# Learned estimates of DFT results for known or invented materials

With ML-DFT (r2SCAN), we obtain for the lanthanum aluminum carbide LaAlC$_{10}$ (space group #129) a plasma frequency of 5.0 eV.
Calculations on Fe$_3$Ga on a Si(110) substrate with ML-DFT (r2SCAN) yield an interface energy of 2.0 J/m².
Calculations on AlGeNO$_2$ (space group #29) with ML-DFT (r2SCAN) yield a bulk modulus of 146 GPa.
With ML-r2SCAN+rVV10, we obtain for UBr4F (space group I4/m) an estimated band gap of 1.5 eV.